Estimated by a model fitted to DFT

[ML-predicted HSE06] cubic Y2O3 in Ia-3, P on Y's site next to a vacancy of O (remark: shallow levels aren't counted): (-/0) thermodynamic transition level above the valence band edge = 4.43 eV